Compound & Space group & System & Theory & Result \\
\hline
Cd2MoRe2O12 & #2 & temperature: 300 & ML-DFT (r2SCAN) & isotopically pure average lattice thermal conductivity at 300 K (r2SCAN, BTE) 0.8 W/m·K \\
Si2Sb2Te & #1 & at 300 K & ML-r2SCAN+rVV10 & phonon thermal conductivity of the isotopically pure crystal 6 W/m·K \\
SrSnPt4S8 & P-3 & at 300 K & ML-DFT (r2SCAN) & phonon thermal conductivity of the isotopically pure crystal 1.5 W/m·K \\
PrCrSe3 & #62 & at 300 K & ML-DFT (r2SCAN) & phonon thermal conductivity of the isotopically pure crystal 3 W/m·K \\
Mg4Te3Se & #31 & at 300 K & ML-DFT (r2SCAN) & phonon thermal conductivity of the isotopically pure crystal 9 W/m·K \\
Sr11Ti4O24 & #88 & at 300 K & ML-DFT (r2SCAN) & phonon thermal conductivity of the isotopically pure crystal 1.3 W/m·K \\
CaMg2VF8 & #65 & at 300 K & ML-r2SCAN+U & phonon thermal conductivity of the isotopically pure crystal 9 W/m·K \\
spinel manganese dioxide & - & at 300 K & ML-r2SCAN+U & phonon thermal conductivity of the isotopically pure crystal 52 W/m·K \\
ZnSnS3 & R-3 & at 300 K & ML-DFT (r2SCAN) & phonon thermal conductivity of the isotopically pure crystal 3 W/m·K \\
PbCdS2 & #166 & - & ML-r2SCAN+rVV10 & isotopically pure average lattice thermal conductivity at 300 K (r2SCAN, BTE) 1.4 W/m·K \\
MgNi2O3 & Fm-3m & at 300 K & ML-DFT (r2SCAN) & phonon thermal conductivity of the isotopically pure crystal 35 W/m·K \\
ScAsO4 (scandium arsenate) & #14 & - & ML-DFT (r2SCAN) & isotopically pure average lattice thermal conductivity at 300 K (r2SCAN, BTE) 7 W/m·K \\
CaMnSn & #129 & at 300 K & ML-DFT (r2SCAN) & phonon thermal conductivity of the isotopically pure crystal 5 W/m·K \\
OsF4 (osmium tetrafluoride) & #12 & at 300 K & ML-r2SCAN+rVV10 & phonon thermal conductivity of the isotopically pure crystal 7 W/m·K \\
GaGe2O4As & #160 & temperature: 300 & ML-DFT (r2SCAN) & isotopically pure average lattice thermal conductivity at 300 K (r2SCAN, BTE) 11 W/m·K \\
ZrTiSn4O8 & #135 & - & ML-DFT (r2SCAN) & isotopically pure average lattice thermal conductivity at 300 K (r2SCAN, BTE) 2.5 W/m·K \\
Mg2Cd3TeS4 & #119 & - & ML-DFT (r2SCAN) & isotopically pure average lattice thermal conductivity at 300 K (r2SCAN, BTE) 4 W/m·K \\
C15H21NO3 & #4 & at 300 K & ML-r2SCAN+rVV10 & phonon thermal conductivity of the isotopically pure crystal 1.4 W/m·K \\
Mn2AlAg9GeS10 & C222 & at 300 K & ML-DFT (r2SCAN) & phonon thermal conductivity of the isotopically pure crystal 0.4 W/m·K \\
MnS (manganese monosulfide) & #216 & at 300 K & ML-DFT (r2SCAN) & phonon thermal conductivity of the isotopically pure crystal 23 W/m·K \\
LiGa2AsO2 & #119 & temperature: 300 & ML-r2SCAN+rVV10 & isotopically pure average lattice thermal conductivity at 300 K (r2SCAN, BTE) 19 W/m·K \\
C2H6N4O4PK & #43 & at 300 K & ML-r2SCAN+rVV10 & phonon thermal conductivity of the isotopically pure crystal 1.3 W/m·K \\
BP3O6N2 & #5 & temperature: 300 & ML-r2SCAN+rVV10 & isotopically pure average lattice thermal conductivity at 300 K (r2SCAN, BTE) 24 W/m·K \\
Y3Cu3Sb4 & I-43d & at 300 K & ML-DFT (r2SCAN) & phonon thermal conductivity of the isotopically pure crystal 2.5 W/m·K \\